Machine-learning estimates, not calculations

| Formula | Symmetry | System | Method | Remark | Result |
|---|---|---|---|---|---|
| β-Si3N4 | - | Zr occupying one Si site paired with O occupying one N site at nearest-neighbour distance | ML-estimated HSE06 | shallow levels aren't counted | ε(-1/-3) measured down from the conduction band edge 1.14 eV |
| HfZrO4 | Pc | As_Hf-Ba_Zr pair, an ordered alloy | estimated HSE06 | shallow levels aren't counted | transition level below conduction band (-1/-3) 1.76 eV |
| wurtzite ZnO | - | Cu_i-Zn_i pair | ML-HSE06 | shallow levels aren't counted | CBM-referenced depth of ε(+4/+3) 2.34 eV |
| cubic ZnS | - | complex of fluorine substituting for sulfur and a molybdenum atom occupying a zinc site | ML-predicted HSE06 | shallow levels aren't counted | charge transition level (+1/0) below the conduction band minimum 0.87 eV |
| bixbyite In2O3 | Ia-3 | B_In substitutional defect and Ni substituting for In side by side | estimated HSE06 | shallow levels aren't counted | transition level below conduction band (+1/0) 1.65 eV |
| cubic BAs | F-43m | 1NN complex of F at an interstitial site with substitutional F on the As site | ML-HSE06 | shallow levels aren't counted | 0/-1 transition level relative to the CBM (downward) 0.39 eV |
| cuprite Cu2O | - | Mg_Cu-S_O pair | ML-predicted HSE06 | shallow levels aren't counted | +1/0 transition level relative to the CBM (downward) 0.47 eV |
| diamond-cubic Ge | Fd-3m | 1NN complex of Pd occupying one Ge site with Si on the Ge sublattice | estimated HSE06 | shallow levels aren't counted | ε(0/-1) measured down from the conduction band edge 0.31 eV |
| monoclinic ZrO2 | - | Ag on Zr's site next to S on O's site | ML-estimated HSE06 | shallow levels aren't counted | +5/+3 transition level relative to the CBM (downward) 4.18 eV |
| InGaZnO4 | P2/m | 1NN complex of the H interstitial with a single Ag atom replacing Zn, an ordered alloy | ML-predicted HSE06 | shallow levels aren't counted | +1/0 thermodynamic level below the CBM 2.45 eV |
| β-Ga2O3 | C2/m | interstitial H next to interstitial vanadium (V, which isn't a vacancy) | ML-predicted HSE06 | shallow levels aren't counted | (1+/2+) charge transition level below the CBM 0.57 eV |
| diamond cubic Si | Fd-3m | potassium atom occupying a silicon site paired with interstitial copper | ML-HSE06 | shallow levels aren't counted | ε(+2/+1) measured down from the conduction band edge 0.97 eV |
| cubic InP | F-43m | Sb at an In site paired with Sn substituting for In | surrogate HSE06 | shallow levels aren't counted | +2/+1 level below the conduction band minimum 0.14 eV |
| alpha-quartz SiO2 | P3221 | Hf substituting for Si paired with a Cr_i interstitial | ML-predicted HSE06 | shallow levels aren't counted | CBM-referenced depth of ε(+1/0) 3.24 eV |
| rutile germanium dioxide | - | interstitial vanadium atom paired with a Sn atom occupying a Ge lattice site | surrogate hybrid DFT (HSE06) | shallow levels aren't counted | (2+/1+) defect level below the bottom of the conduction band 0.96 eV |
| monoclinic HfO2 | P21/c | single B atom replacing Hf and an extra O atom between lattice sites side by side | ML-estimated HSE06 | shallow levels aren't counted | ε(+1/0) measured down from the conduction band edge 4.37 eV |
| fluorite CeO2 | - | complex of a Ga atom occupying an O site and a Re atom occupying a Ce site | ML-HSE06 | shallow levels aren't counted | charge transition level (0/-1) below the conduction band minimum 0.45 eV |
| zircon-type HfSiO4 | - | complex of Ga at a Hf site and an In_Hf substitution | ML-estimated HSE06 | shallow levels aren't counted | transition level below conduction band (0/-1) 6.36 eV |
| β-SiC | - | Ge at a C site paired with a Si vacancy | ML-predicted HSE06 | shallow levels aren't counted | transition level below conduction band (+2/+1) 2.19 eV |
| wurtzite GaN | - | Cu atom at an interstitial site beside a P atom occupying a N site | ML-estimated HSE06 | shallow levels aren't counted | depth of the +2/+1 level below the CBM 2.54 eV |
| wurtzite AlN | P63mc | Fe on Al's site next to Sr on Al's site | ML-HSE06 | shallow levels aren't counted | transition level below conduction band (0/-1) 4.15 eV |
| A-type La2O3 | - | Ni atom at an interstitial site beside Y replacing a La atom | surrogate HSE06 | shallow levels aren't counted | CBM-referenced depth of ε(-1/-2) 0.26 eV |
| bromellite (BeO) | - | gallium substituting for beryllium next to sulfur on the oxygen site | surrogate HSE06 | shallow levels aren't counted | charge transition level (+1/-1) below the conduction band minimum 2.63 eV |
| litharge-type SnO | - | Mn on Sn's site next to Ti on Sn's site | ML-estimated HSE06 | shallow levels aren't counted | 0/-1 transition level relative to the CBM (downward) 0.01 eV |